Approximate values from a learned model for possibly hypothetical materials (not first-principles results):

* CaSi5Se6O5 (I4/mmm, #139): ML-r2SCAN predicted least direct gap slope with log volume 1.2 eV
* La2SO6 (C2/c, #15), at 300 K: ML-r2SCAN frequency below which heat is carried (90%) 232 cm-1
* Si15H26Br2N2Zn (P1, #1): ML-r2SCAN + spin-orbit coupling valence spin splitting 2.7 meV
* Ba2Pd4CuIn3 (P-4m2, #115): ML-r2SCAN width of hyperbolic range 0.00 eV